crystal; method; interfacial energy [J/m^2]
NiB/SiGe (110) metal-semiconductor junction; ML-DFT-r2SCAN; 0.60
Sc/AlP (001) metal-semiconductor junction; ML-DFT-r2SCAN; -1.75